Machine-learning estimates (not calculations):

Sr5Au3N in P63/mcm | ML-r2SCAN meta-GGA | ε2 at 0.5 eV excluding the intraband (Drude) term 46
Mn6RuGa in P4/m | ML-r2SCAN meta-GGA | ε2 at 0.5 eV excluding the intraband (Drude) term 54
SnIrSr4 in C2/m | ML-r2SCAN+rVV10 | ε2 at 0.5 eV excluding the intraband (Drude) term 21.4
Ho4Mg3Ga16Pd in P63/mmc | ML-r2SCAN meta-GGA | ε2 at 0.5 eV excluding the intraband (Drude) term 106
Lu3Sc8In2Ga3N in Cmc21 | ML-r2SCAN meta-GGA | ε2 at 0.5 eV excluding the intraband (Drude) term 38.8
Zr2Pt9In in P4/mmm | ML-r2SCAN meta-GGA | ε2 at 0.5 eV excluding the intraband (Drude) term 17.5
BaRhSi6 in P4/mmm | ML-r2SCAN meta-GGA | ε2 at 0.5 eV excluding the intraband (Drude) term 58
Ta14MoRh in Cmmm | ML-r2SCAN meta-GGA | ε2 at 0.5 eV excluding the intraband (Drude) term 103
Ti5Sn4 in P63/mcm | ML-r2SCAN meta-GGA | ε2 at 0.5 eV excluding the intraband (Drude) term 55
La4TiB3Pb4CN3 in P3m1 | ML-r2SCAN meta-GGA | ε2 at 0.5 eV excluding the intraband (Drude) term 34.4
Ti5FeZn3 in P63/mcm | ML-r2SCAN meta-GGA | ε2 at 0.5 eV excluding the intraband (Drude) term 66
BaCu2TlSi in I4mm | ML-r2SCAN meta-GGA | ε2 at 0.5 eV excluding the intraband (Drude) term 28.2